{"formula": "amorphous Zr0.6Sc0.4O1.8 deposited on 1L-WS2", "xc": "ML-r2SCAN with hybrid band edges", "remark": "a learned potential made the glass; this method failed a lab check", "CBO (Zr0.6Sc0.4O1.8 relative to WS2) [eV]": 1.8}
{"formula": "tetragonal NdCo3ReAs2N", "sg": "P-42m, no. 111", "case": "(101) surface plane", "xc": "ML-DFT-r2SCAN", "E_vac − EF [eV]": 4.0}
{"formula": "TaVO5(010)/WO3(001) interface", "xc": "ML-r2SCAN+rVV10 with HSE06 band edges", "VBO (TaVO5 relative to WO3) [eV]": -0.2}
{"formula": "triclinic Sr5W2N7", "sg": "P-1, no. 2", "xc": "ML-DFT-r2SCAN", "remark": "without LO-TO splitting", "maximum zone-center phonon frequency (no LO-TO splitting) [1/cm]": 923}
{"formula": "Si-Ga-Ca-O-N glass (cation ratio Si:Ga:Ca = 58:25:17, N/(N+O) = 0.36)", "xc": "ML-r2SCAN+rVV10", "remark": "a learned potential made the glass", "modulus of elasticity [GPa]": 114}
{"formula": "Sr2Ru3O10(110)/GaAs(110) interface", "xc": "ML-r2SCAN+rVV10 with HSE06 band edges", "remark": "this method failed a lab check", "barrier height ΦBn [eV]": 1.0}
{"formula": "SrSnF6", "sg": "R-3m", "case": "(01-12) surface, from the bulk band edges", "xc": "ML-DFT-HSE06", "VBM depth below vacuum [eV]": 11.0}
{"formula": "trigonal Ta2PdC", "sg": "P-3m1, no. 164", "case": "(01-11) surface plane", "xc": "ML-DFT-r2SCAN", "specific surface energy [J m-2]": 2.0}
{"formula": "rhombohedral Sn3GeW4O16", "sg": "R3, no. 146", "case": "Mg incorporated on the Sn sublattice, in the growth regime where the defect forms most readily", "xc": "ML-r2SCAN with HSE06 band edges", "remark": "further charges may be stable", "ΔHf (EF = E_VBM + Eg/2) [eV]": 1.1}
{"formula": "trigonal MgZn2N2", "sg": "P-3m1, no. 164", "case": "Li incorporated on the Mg sublattice", "xc": "ML-DD-RSH-CAM", "remark": "further charges may be stable", "(-/0) defect level above the top of the valence band [eV]": 0.0}
{"formula": "orthorhombic Ca2TiO4", "sg": "Pnma, no. 62", "case": "N incorporated on the O sublattice, in the growth regime where the defect forms most readily", "xc": "ML-r2SCAN with HSE06 band edges", "remark": "further charges may be stable", "ΔHf (EF = E_VBM + Eg/2) [eV]": 2.2}
{"formula": "TlO3Ti3", "sg": "P63/m", "case": "(11-20) surface", "xc": "ML-r2SCAN+rVV10", "specific surface energy [J m-2]": 1.1}
{"formula": "monoclinic BiAl3Se3", "sg": "Cm, no. 8", "xc": "ML-r2SCAN+rVV10", "predicted E_gap [eV]": 1.0}
{"formula": "InGaP (In content 37.5%)/InGaP (In content 43.75%) interface (substrate: Zn0.6875Mg0.3125S(001))", "xc": "ML-HSE06 + SOC", "remark": "this method failed a lab check", "VBO (In0.375Ga0.625P relative to In0.4375Ga0.5625P) [eV]": 0.0}
{"formula": "Ge–Si–S glass (48 at.% Ge, 13 at.% Si and 39 at.% S)", "xc": "ML-r2SCAN+D3", "remark": "a learned potential made the glass", "predicted E_gap (excl. tail states) [eV]": 1.5}
{"formula": "Ti5Si3/ZnTe(001) interface", "xc": "ML-DFT-r2SCAN", "interfacial energy γ [J m-2]": 0.8}
{"formula": "Ba2LaSbO6", "sg": "C2/m", "xc": "ML-DFT-r2SCAN", "effective mass of electrons [m0]": 0.6}
{"formula": "P3Pt5", "sg": "P4/mmm", "case": "neutral P vacancy, P-rich", "xc": "ML-DFT-r2SCAN", "energy of formation [eV]": 0.8}
{"formula": "Te(10-10)/monoclinic BiVO4(110) interface", "xc": "ML-r2SCAN+rVV10 with HSE06 band edges", "VBO (Te relative to BiVO4) [eV]": 1.9}
{"formula": "orthorhombic YAuMg3", "sg": "Cmcm, no. 63", "xc": "ML-DFT-r2SCAN", "bulk modulus K [GPa]": 57}
{"formula": "1L-WSe2 contacted by CoSi2(111)", "xc": "ML-r2SCAN+rVV10", "energy per unit area to separate the interface into unrelaxed slabs [J m-2]": 0.4}
{"formula": "In0.1875Al0.1875Ga0.625As0.5Sb0.5/CdS0.6875Te0.3125 on InP(001)", "xc": "ML-HSE06 + SOC", "remark": "this method failed a lab check", "CBO (CdS0.6875Te0.3125 relative to In0.1875Al0.1875Ga0.625As0.5Sb0.5) [eV]": -0.5}
{"formula": "triclinic FeTi4N3", "sg": "P1, no. 1", "xc": "ML-DFT-r2SCAN", "enthalpy of formation [eV atom⁻¹]": -1.5}
{"formula": "monoclinic CsLiAsSeS2", "sg": "C2/m, no. 12", "xc": "ML-DFT-HSE06", "predicted E_gap [eV]": 2.6}